According to ML-r2SCAN+rVV10, non-crystalline 86Bi2O3–14Al2O3 (mol%) (remark: a learned potential made the glass) has an E of 46 GPa.
According to ML-r2SCAN with HSE06's shift, non-crystalline Ge17Sb24Se50Te9 (remark: a learned potential made the glass; this method failed a lab check) has a predicted Tauc gap energy ET of 1.2 eV.
At the ML-DFT (r2SCAN) level, La3Mg2 (I4/mmm) shows a bulk modulus K of 30 GPa.
At the ML-DFT (r2SCAN) level, Cs2PuO3 (Cmc2_1) shows a predicted Eg of 1.3 eV.
At the ML-r2SCAN+U level, GaHf3O8 (C2/m) shows a predicted Eg of 0.0 eV.
At the ML-r2SCAN+rVV10 level, amorphous Si65N19H9O7 at 2.644 g/cm³ (remark: a learned potential made the glass) shows an E of 143 GPa.
According to ML-r2SCAN+rVV10, Rb6Na5Ta5Tl4Se20 (Fddd) has a mean κ_lat at 300 K with no phonon–isotope scattering (r2SCAN phonon BTE) of 0.27 W/m·K.
At the ML-DFT (r2SCAN) level, a Co6VGe(11-20) slab (P-6m2) shows a vacuum work function of 4.3 eV.
According to ML-r2SCAN+rVV10 with HSE06 band edges, Mg(0001) on Y2SiO5(−111) (X2 oxyorthosilicate structure) has an Ec − EF at the interface of 1.9 eV.
At the ML-DFT (r2SCAN) level, a Ga24Al7SbN32(011) slab (P1) shows a valence band maximum below the vacuum level of 5.1 eV.
At the ML-hybrid DFT (HSE06) level, Ba3ZnPtF12 (R3m) shows a predicted Eg of 5.0 eV.
According to ML-r2SCAN+rVV10, the MnS2 bilayer (remark: this method failed a lab check) has an interfacial work of separation of 0.30 J/m^2.